# Predictions of a model fitted to DFT for known or invented materials

| compound | space group | functional | remark | result |
|---|---|---|---|---|
| amorphous Pd58Sc42 oxynitride with 65% N | - | ML-r2SCAN | a learned potential made the glass | total dielectric constant (electronic + ionic) 21.6 |
| Fe$_{5}$Gd$_{2}$Sb$_{9}$Sc$_{3}$ | No. 21 | ML-r2SCAN | - | room-temperature resistivity 55 μΩ-cm |